These calculated values have been blurred a little, so none is exact

| Crystal | Space group | Case | Functional | Remark | Result |
|---|---|---|---|---|---|
| elemental silicon | - | pair made of a S substitutional and a Te substitutional | approximate HSE | - | transition level above valence band (+1/0) 1.16 eV |
| aluminium nitride | - | pair made of an O dopant on a N site and a S dopant on a N site | approximate HSE | - | binding energy (positive if they attract) (O_N(+1) + S_N(+1) → O_N–S_N(+2)) -0.43 eV |
| magnesia | - | interstitial C (C_i) diffusion, q=0, unpaired electrons: 2 | approximate HSE | - | migration barrier (in all three dimensions) 3.32 eV |
| α-quartz silicon dioxide | - | pair made of a Hf dopant on a Si site and a Hf dopant on a Si site | approximate HSE | - | binding energy (positive if they attract) (Hf_Si(0) + Hf_Si(0) + h⁺ → Hf_Si–Hf_Si(+1)) 0.32 eV |
| monoclinic hafnium dioxide | No. 14 | interstitial B (B_i) diffusion, q=+3 | approximate r²SCAN | - | migration barrier (along [0 0 1]) 0.36 eV |
| fluorite-type calcium difluoride | No. 225 | interstitial Zn (Zn_i) diffusion, q=0 | approximate r²SCAN | - | migration barrier (in all three dimensions) 0.8 eV |
| CuAu-I ordered In0.5Ga0.5As | No. 115 | pair made of a Be dopant on a Ga site and a missing Ga atom, an ordered alloy | approximate HSE | Be_Ga–v_Ga can rearrange into a lower defect; v_Ga can rearrange into a lower defect | binding energy (positive if they attract) (Fermi level at mid-gap) -0.17 eV |
| gallium(III) nitride | - | pair made of a C dopant on a N site and an In dopant on a Ga site | approximate HSE | - | binding energy (positive if they attract) (C_N(-1) + In_Ga(0) → C_N–In_Ga(-1)) 0.51 eV |
| beta-gallia | No. 12 | pair made of a Li dopant on a Ga site and a S dopant on an O site | approximate HSE | - | binding energy (positive if they attract) (Li_Ga(0) + S_O(+2) → Li_Ga–S_O(+2)) 4.05 eV |
| zinc-blende Si0.5Ge0.5 | No. 216 | pair made of a C dopant on a Si site and a P dopant on a Ge site, an ordered alloy | approximate HSE | C_Si–P_Ge(0) can rearrange into a lower defect; C_Si(0) can rearrange into a lower defect | binding energy (positive if they attract) (between neutral defects) -0.23 eV |
| Si2N2O | Cmc21 | vacancy of O next to a vacancy of O | approximate HSE | - | binding energy (positive if they attract) (between neutral defects) 0.56 eV |
| zinc(II) oxide | - | pair made of a Ga dopant on a Zn site and a Li dopant on a Zn site | approximate HSE | a level of Li_Zn(0) may be missing; Li_Zn probably holds its hole too weakly here | binding energy (positive if they attract) (between neutral defects) 2.94 eV |
| monoclinic zirconium oxide | No. 14 | pair made of a Ca dopant on a Zr site and a Ca dopant on a Zr site | approximate HSE | the host may rearrange around Ca_Zr–Ca_Zr(-1); the host may rearrange around Ca_Zr–Ca_Zr(-2) | transition level above valence band (-1/-2) 1.19 eV |
| hafnon (hafnium orthosilicate) | - | pair made of a N dopant on an O site and a N dopant on an O site | approximate HSE | - | binding energy (positive if they attract) (N_O(0) + N_O(0) → N_O–N_O(0)) 1.05 eV |
| MoS2 | P63/mmc | La migration by the interstitial mechanism, bulk 2H, charge +3 | approximate r²SCAN | r2SCAN's barrier changed by -0.38 eV from the smaller supercell to the larger, so it may not be converged in the cell's size | migration barrier (within the (0 0 1) plane) 1.72 eV |
| bixbyite indium sesquioxide | No. 206 | pair made of a C dopant on an O site and a Mg dopant on an In site | approximate HSE | C_O–Mg_In(+5) may not be converged; C_O–Mg_In(+3) has rearranged away from the named sites | transition level above valence band (+5/+3) 1.22 eV |
| iridium | - | interstitial F (F_i) diffusion | approximate r²SCAN | - | migration barrier (in all three dimensions) 1.46 eV |
| elemental silver | - | diffusion of Ag-site Re via Ag vacancies | approximate r²SCAN | The lowest form has the vacancy as far from the guest as the definition allows, so they may repel, and be kept together only by the definition | migration barrier (in all three dimensions) 1.23 eV |
| diamond (carbon) | - | As substitutional | approximate HSE | - | transition level above valence band (+1/0) 4.96 eV |
| 3C-carborundum | No. 216 | pair made of an O dopant on a C site and a missing C atom | approximate HSE | - | binding energy (positive if they attract) (O_C(+2) + v_C(0) → O_C–v_C(+2)) 1.47 eV |
| cubic scandium(III) oxide | No. 206 | pair made of a N dopant on an O site and a Zr dopant on a Sc site | approximate HSE | - | transition level above valence band (+1/0) 1.55 eV |
| gallium(III) phosphide | - | pair made of a Mg dopant on a Ga site and H in an interstitial position | approximate HSE | - | transition level above valence band (0/-2) 1.27 eV |
| zinc-blende GaAs | F-43m | B on Ga's site next to S on As's site | approximate HSE | - | binding energy (positive if they attract) (between neutral defects) 0.21 eV |
| β-trisilicon tetranitride | - | pair made of a C dopant on a N site and an O dopant on a N site | approximate HSE | C_N–O_N(-1) has rearranged away from the named sites; the host may rearrange around C_N–O_N(-1) | transition level above valence band (0/-1) 4.45 eV |